# Neural-network predictions for known or invented materials

ML-r2SCAN meta-GGA predicts that Ni3MnTi2Sb3 in C2 has a K_0 of 126 GPa.

ML-r²SCAN+rVV10 gives SnPdLu in F-43m a K_0 of 100 GPa.

ML-r2SCAN meta-GGA predicts that Fe3Sr2Sb4Ge in P-4m2 has a K_0 of 57 GPa.

ML-r²SCAN+U predicts that CdV2O10P2 in P2_1/c has a K_0 of 101 GPa.

ML-r²SCAN+rVV10 predicts that MoCs2Se4 in Pnma has a K_0 of 16.6 GPa.

ML-r²SCAN+D4 predicts that SrZrSb2 in R3m has a K_0 of 54 GPa.

ML-r2SCAN meta-GGA predicts that MgZr3Al in Cmcm has a K_0 of 86 GPa.

ML-r²SCAN+rVV10 predicts that Al2GaOs4KGe in P4/nmm has a K_0 of 67 GPa.